# ML estimates for materials that may not exist

When the (001) facet of YO₂ (I4/mmm, No. 139) (from the bulk band edges) is calculated with ML-HSE06, the ionization potential is 7.19 eV. We ran ML-r2SCAN+U on FeSeS₄F (P1̄, No. 2) and found that its hole mass is 2.36 m_e. When amorphous S-Ge-As (28 at.% Ge and 8 at.% As, balance S) is calculated with an ML model of a learned potential, the density is 2.59 g/cm³. We ran ML-r2SCAN+U and HSE06 on LaHf2Mg2NiPo3O18 (C2) and found that its static dielectric constant is 16.8. When In₄SiSn₄Ge₃Sb₄ (R3m, No. 160) is calculated with ML-r2SCAN, quasi-harmonic to first order, the mean linear thermal expansion at 300 K by r2SCAN is 5.9 10⁻⁶/K. We ran ML-r²SCAN on Ni₇Rh (Fm3̄m, No. 225) and found that its formation energy is 0.02 eV/atom. When BaSbF₇ (P1̄, No. 2) is calculated with ML-HSE06, the electronic permittivity is 2.16. We ran ML-r²SCAN on SnAl₂ZnP₄ (I4̄2m, No. 121) and found that its static dielectric constant is 10.9. We ran ML-r2SCAN+rVV10 on the (001) surface of K2C14Se3 (P-1) and found that its surface energy is 0.16 J/m2. When GaCu₂Y₃ (P4/mmm, No. 123) is calculated with ML-r²SCAN, the plasma frequency is 3.94 eV. When the (110) surface of AgPOF6 (P-1) is calculated with ML-r²SCAN, the surface energy is 0.16 J/m2. We ran ML-r²SCAN on RuAgTa₂ (P4/mmm, No. 123) and found that its formation energy is -0.04 eV/atom. We ran ML-r²SCAN on SiO₂/HfO₂ (amorphous, oxide dipole layer with Dy/Li = 75/25) (remark: a learned potential made the glass; this method failed a lab check; the HfO2 is largely crystalline) and found that its threshold shift is -0.568 V. We ran ML-HSE06 on the (213̄4) facet of MgBaO₂ (R3̄m, No. 166) (from the bulk band edges) and found that its ionization potential is 3.91 eV. When a film of Fm3̄m Co₂FeSi(110) on Fd3̄m C(110) is calculated with ML-r2SCAN+rVV10 (remark: this method failed a lab check), the work of separation is 4.67 J/m². We ran ML-r2SCAN+rVV10 on Mg₂CaI₆ (C2/m, No. 12) and found that its hole mass is 1.17 m_e. We ran an ML model of a dielectric-dependent hybrid+SOC on the Ca₀.₅Pb₀.₅Zr₀.₅Hf₀.₅O₃/SrHfO₃ heterojunction on SrZr₀.₅Ti₀.₅O₃(001) (remark: this method failed a lab check) and found that its hole barrier from the first layer into the second is 1.51 eV. When Cmcm SrSn(001)/Fm3̄m CaTe(100) is calculated with ML-r2SCAN+rVV10 with HSE06 band edges (remark: this method failed a lab check), the electron barrier is 0.66 eV. When VNp₂Sr₃O₉ (P3̄m1, No. 164) is calculated with ML-r2SCAN+U, the electron effective mass is 5.9 m_e. We ran ML-HSE06 on a nitrogen-for-sulfur substitution (N_S) in CdCu₂SiSeS₃ (Cm, No. 8) (remark: further charges may be stable) and found that its transition level above valence band (0/-1) is 0.59 eV. When the (001) facet of Sn₇Hg₂Au₄Pt₂Rh₆Nb₇ (Amm2, No. 38) is calculated with an ML model of the study of adsorption in HSE06 (starting from r2SCAN's structures), the adsorption energy of O by HSE06 is 2.74 eV. We ran ML-r2SCAN+rVV10, quasi-harmonic to first order on CsSbTe2 (R-3m) and found that its mean linear thermal expansion at 300 K by r2SCAN is 22.9 10⁻⁶/K. When the (101̄1) facet of BeCu₄Gd (R3m, No. 160) is calculated with ML-r²SCAN, the surface energy is 1.54 J/m2. We ran ML-r²SCAN on the (011) facet of manganese metagermanate (Cmcm, No. 63) and found that its surface energy is 0.86 J/m2.